# Properties predicted by machine learning for materials that may not exist

ML-r2SCAN+rVV10 run on Rb6Ba2Si2Te3Se6 (space group Pnma), at 300 K finished: ρc_v = 1.11 MJ/(m³ K)